According to ML-r2SCAN meta-GGA, amorphous Te43Si12Se45 (remark: a learned potential made the glass) has a static dielectric constant of 16.3.

At the ML-r2SCAN+rVV10 level, Au(111)/Ta2C(01−12) (remark: this method failed a lab check) shows a W_sep of 3.46 J m-2.

At the ML-r2SCAN meta-GGA level, Y3AgSi3 (Imm2) shows an unscreened plasma frequency of 2.74 eV.

According to ML-r2SCAN+rVV10, a bilayer of PdTiSe4 (remark: this method failed a lab check) has a work of separation W_sep of 0.363 J m-2.

At the ML-HSE06 hybrid DFT level, the (011) facet of barium zinc oxide (Ba3Zn2O5) (P21/m) (from the bulk band edges) shows a valence band maximum below the vacuum level of 4.26 eV.

According to ML-r2SCAN meta-GGA, Mg7Fe2Ni2Ag2 (P42/mmc) has a direction-averaged coefficient of linear thermal expansion (CLTE) at 300 K of 17.0 10⁻⁶/K.

At the ML-DFT (PBEsol) level, the (100) facet of Mg-Al compound Mg3Al2 (P4132) shows an E_vac − EF of 3.85 eV.

At the ML-r2SCAN+rVV10 level, the monoclinic As2Se3(010)/hexagonal InN(10-10) interface (remark: this method failed a lab check) shows a W_sep of 0.95 J m-2.

At the ML-HSE06 + spin-orbit coupling level, the Ga0.75In0.25As/GaSb0.75P0.25 heterojunction, strained to InP (001) (remark: this method failed a lab check) shows a conduction band offset Ec(second layer) − Ec(first layer) of 0.67 eV.

According to ML-r2SCAN+rVV10, a-Si0.91Ti0.09O0.428N1.048 (remark: a learned potential made the glass) has an E of 197 GPa.

At the ML-r2SCAN+rVV10 level, the (001) facet of Zr2P4O11F6 (P21/m) shows a valence band maximum below the vacuum level of 8.34 eV.

At the ML-r2SCAN+rVV10 level, the (0001) facet of zinc tin sulfide (ZnSnS3) (R-3) shows a valence band maximum below the vacuum level of 6.84 eV.

At the ML-r2SCAN+rVV10 level, amorphous 82SiO2–9.3Na2O–8.7TiO2 (mol%) (remark: a learned potential made the glass) shows a gravimetric density of 2.35 g/cm3.

At the ML-r2SCAN meta-GGA level, niobium cobalt carbide (Nb4Co2C) (Fd-3m) (remark: without LO-TO splitting) shows an ω_max(Γ) of 630 cm-1.

According to ML-r2SCAN meta-GGA, copper yttrium sulfide (Cu3YS4) (I-42m) (remark: without LO-TO splitting) has an ω_max(Γ) of 347 cm-1.

At the ML-r2SCAN meta-GGA level, Li2MgSiS4 (Pmn21) shows a high-frequency dielectric constant of 3.92.

According to ML-r2SCAN meta-GGA, Sr(BH4)2 (Pbcn) has an effective mass of electrons of 0.89 m_0.

According to ML-HSE06 hybrid DFT, amorphous S43Sc43Y14 oxynitride with 35% N (remark: a learned potential made the glass) has an estimated electronic band gap taking tail states into account of 3.94 eV.

At the ML-r2SCAN+rVV10 level, the (001) facet of C16H20AuN4NaO4S6 (P-1) (from the bulk band edges) shows a valence band maximum below the vacuum level of 5.39 eV.

According to ML-r2SCAN+rVV10, the (110) surface of ZnSnSb2 (I-42d) (from the bulk band edges) has a valence band maximum below the vacuum level of 4.64 eV.

According to ML-r2SCAN+rVV10, GeSi2N4 (R-3) has a valence-band hole effective mass of 1.76 m_0.

According to ML-r2SCAN+rVV10 with HSE06 band edges, a N_S center in hafnium sulfide (HfS3) (Cmcm) (remark: further charges may be stable) has a (0/-1) defect level above the top of the valence band of 1.04 eV.

According to ML-r2SCAN meta-GGA, calcium magnesium nickel germanide (CaMgNiGe2) (I422) has a shear modulus μ of 42.8 GPa.

According to ML-r2SCAN meta-GGA, bcc Tl has an estimated band gap Eg of 0.00 eV.